A fitted model's guesses for known or invented materials (not first-principles results).

Crystal & Space group & Functional & Work function Φ [eV] \\
\hline
(112) ordered Mg$_{0.5}$Zn$_{0.5}$Cl surface & I4/mmm & ML-DFT-r2SCAN & 3.71 \\